Crystal  Space group  System  Theory  Remark  Result
stack of two TaTiSe3 monolayers  -  -  ML-r2SCAN+rVV10  this method failed a lab check  interlayer separation energy 0.354 J/m²
NbSbO4  P-1  Sb_Nb + Nb_Sb antisite pair, charge: 0  ML-r2SCAN+U  -  site-exchange energy for two neighboring atoms 1.91 eV
Pt2As2O7  Fd-3m  -  ML-DFT-HSE06  -  predicted bandgap energy 1.83 eV
a-(La2O3)0.342(Al2O3)0.325(MgO)0.333  -  -  ML-r2SCAN+rVV10  a learned potential made the glass  Young's modulus 97 GPa